Values estimated by a neural network for real and hypothetical materials (not calculations)

We ran ML-r2SCAN+rVV10 on glassy Si64H36 (1.643 g/cc) (remark: a learned potential made the glass) and found that its Young's modulus E is 42.3 GPa.
We ran ML-DFT-PBEsol on the (001) surface of V-phase Nb4Ni4Si7 and found that its specific surface energy is 2.29 J/m².
We ran ML-r2SCAN+rVV10 with HSE06 band edges on the Ag(111)/ZrO2-terminated BaZrO3(001) (cubic perovskite type) interface and found that its electron Schottky barrier is 1.83 eV.
We ran ML-r2SCAN and r2SCAN+rVV10 on Ba4TiSe6 in R-3c and found that its high-frequency dielectric constant is 6.82.
When Sr5Na2O8 in I4/mmm is calculated with ML-DFT-r2SCAN, the m_h* is 2.52 m_e.
We ran ML-r2SCAN+U on Ti9Mn10VRe6O52 in R-3 and found that its effective mass of electrons is 3.8 m_e.
We ran ML-G0W0 with spin-orbit coupling on AlGeO3 in C2/m and found that its predicted band gap E_g is 6.26 eV.
We ran an ML model of the study of adsorption in HSE06+D4 (starting from r2SCAN's structures) on the (010) surface of K2Ir2Pt2GaAs3 in C2 and found that its NH3 adsorption energy (HSE06+D4) is -0.74 eV.
We ran ML-r2SCAN+rVV10 on KInZrCl6 in P-31c and found that its m_h* is 2.35 m_e.
When Ge2Nb2O9 in R-3c is calculated with ML-DFT-HSE06, the predicted band gap E_g is 4.38 eV.
We ran ML-DFT-r2SCAN on HfZr2Bi in I-4 and found that its predicted band gap E_g is 0.00 eV.
We ran ML-r2SCAN+rVV10 on CuGaGeSiN4 in Pc and found that its bulk modulus B_0 is 213 GPa.
We ran ML-DFT-r2SCAN on In in Ag at 900 K and found that its ΔG_seg at grain boundaries is -0.11 eV.
When MgAs4(100) (P41212) covered by TiN(100) (Fm-3m), fit 3 is calculated with ML-r2SCAN+rVV10 with HSE06 band edges (remark: this method failed a lab check), the electron Schottky barrier is 0.75 eV.
When glassy 51BaO-27TiO2-13HfO2-9SiO2 (mol%) is calculated with ML-DFT-r2SCAN (remark: a learned potential made the glass), the static relative permittivity is 14.5.
We ran ML-DFT-HSE06 on an Al-for-Sn substitution (AlSn) in Be2GeSnAs4 in I-4 (remark: further charges may be stable) and found that its acceptor ionization energy (0/-) is 0.03 eV.
We ran ML-r2SCAN+rVV10 on AlSb in F-43m (at 300 K) and found that its lattice thermal conductivity κ_pure of isotopically pure material is 61 W/(m K).
When Ta5O8 in C2/m is calculated with ML-DFT-PBEsol, the G-modulus is 88 GPa.
We ran ML-r2SCAN+rVV10 on a neutral S vacancy (VS) in InP2S in P4/mmm (S-rich) and found that its energy of formation is 1.06 eV.
When MgS(100) (Fm-3m) covered by NbP(001) (I41md) is calculated with ML-r2SCAN+rVV10 with HSE06 band edges (remark: this method failed a lab check), the electron Schottky barrier is 0.65 eV.
We ran ML-DFT-r2SCAN on the (100) surface of AgIr4Te8 in F-43m and found that its specific surface energy is 0.43 J/m².
When Ti4GeN3 in P63/mmc is calculated with ML-r2SCAN, quasi-harmonic to first order, the average linear CTE at 300 K (r2SCAN) is 8.1 ppm/K.
We ran ML-r2SCAN+rVV10 with HSE06 band edges on a Cs vacancy (VCs) in Cs3K2AgSb2 in R-3m (in the growth that favours it most) (remark: further charges may be stable) and found that its defect formation enthalpy with the Fermi energy at midgap is 0.42 eV.
We ran ML-DFT-r2SCAN on the (110) surface of ZnAlON in Pmc21 (from the bulk band edges) and found that its VBM depth below vacuum is 6.05 eV.